These calculated values have been blurred a little, so none is exact.

The approximate HSE06 result for the binding energy (positive if they attract) (K_Sn(-1) + Y_Sn(+1) → K_Sn–Y_Sn(0)) of K on Sn's site next to Y on Sn's site in α-SnO (P4/nmm) is 0.33 eV.
This section concerns Al0.25Ga0.75As on GaAs(001) with Cl incorporated interstitially at the interface (1.56·10¹⁴ at./cm²), whose segregation energy (from the interior of Al0.25Ga0.75As) in approximate r²SCAN is about 0.0 eV.
Based on approximate r²SCAN, the unrelaxed work of separation for the interface between Sr and a-HfO2 (remark: a learned potential made the glass) is estimated at about 2.77 J/m².
For In0.6875Al0.25Ga0.0625As0.5625P0.4375/In0.5Ga0.5As0.8125P0.1875 on InP(001), approximate HSE06 + SOC gives the hole barrier from the first layer into the second as -0.3 eV.
Approximate HSE06 + SOC | Ge/Si0.3125Ge0.65625Sn0.03125 on Ge(001) | electron barrier from the first layer into the second | about -0.2 eV
Estimated migration barrier (in all three dimensions) for hydrogen interstitial migration in BN (boron nitride) (F-43m, zinc-blende, q = +1) (approximate r²SCAN): about 0.52 eV.
Using approximate r²SCAN, we find that the lowest energy found relative to the nearest pair (charge -1, 4.52 Å apart) for the N(Si)–Pt(Si) pair in c-elemental silicon (remark: N_Si–Pt_Si(-1) has rearranged away from the named sites) is 1.6 eV.
For a system consisting of molybdenum interstitial migration in TiO2 (titanium(IV) oxide) (I41/amd, anatase, q = +6), the approximate r²SCAN migration barrier (in all three dimensions) is 3.09 eV.
